compound & symmetry & theory & minimum plasma frequency [eV] \\
\hline
Fe3InGe2 & P6/mmm & ML-r²SCAN & 1.82 \\
Sc2TcZn3 & R-3m & ML-r²SCAN & 3.64 \\
Sr$_8$PdSn$_2$ & C2/m & ML-r²SCAN & 1.20 \\
CaAu2AlGa & P4/nmm & ML-r²SCAN & 3.73 \\
CuMnWS$_4$ & Imma & ML-r²SCAN & 1.42 \\
ScAlP & Pnma & ML-r²SCAN & 2.72 \\
Ca$_5$Cu$_2$Ge & P2$_1$/m & ML-r²SCAN & 1.63 \\
La$_4$RuTeS$_2$ & P2/m & ML-r²SCAN+rVV10 & 2.02 \\
BaPd5Ga2 & Immm & ML-r²SCAN & 3.34 \\
SrY2PuAl & P2/m & ML-r²SCAN & 0.85 \\
La$_2$Ag$_3$Si$_5$ & P6/mmm & ML-r²SCAN & 2.29 \\
Hf6InTe2WO2 & P-3m1 & ML-r²SCAN & 1.80 \\
Mg2RhO4 & I41/acd & ML-r²SCAN & 0.44 \\
CaZnNi & P$\bar{6}$2m & ML-r²SCAN & 3.96 \\
CaMn6As4 & P-6m2 & ML-r²SCAN & 1.41 \\
Ba$_3$Y$_3$Si$_4$Rh$_2$ & Amm2 & ML-r²SCAN & 1.08 \\